# Estimates from a network trained on simulations (not first-principles results)

ML-HSE06 + spin-orbit coupling run on AlxGa1−xAs (x = 0.3125)/Al0.1875Ga0.8125As0.5P0.5 heterojunction (substrate: Si0.75Ge0.25(110)) (remark: this method failed a lab check) finished: conduction band offset E_c(second layer) − E_c(first layer) = 0.06 eV
ML-HSE06 + spin-orbit coupling run on In0.125Al0.125Ga0.75N/In0.375Ga0.625N on Al0.0625Ga0.9375N(0001) (remark: this method failed a lab check) finished: conduction band offset E_c(second layer) − E_c(first layer) = -0.74 eV